Neural-network predictions for real and hypothetical materials:

[an ML model of a dielectric-dependent hybrid + spin-orbit coupling] β-AlGaO₃/β-Al₀.₅In₀.₂₅Ga₁.₂₅O₃ heterojunction, (001) orientation, at the in-plane lattice constant of β-Al₀.₂₅In₀.₂₅Ga₁.₅O₃ (remark: this method failed a lab check): ΔE_c (second layer relative to the first layer) = -0.66 eV
[ML-r²SCAN] Al8SnGeO16 [P-4m2]: isotropic average of the lattice thermal conductivity tensor at 300 K without isotopic disorder (phonon Boltzmann equation, r2SCAN meta-GGA) = 22.1 W m⁻¹ K⁻¹
[ML-r²SCAN] Ti₉N(0001) surface [P3̄m1, trigonal]: workfunction = 4.50 eV
[ML-HSE] NaNd₂Mn₄FeO₁₃ [Pmn2₁, orthorhombic] (remark: 4f levels left out): predicted E_gap = 1.76 eV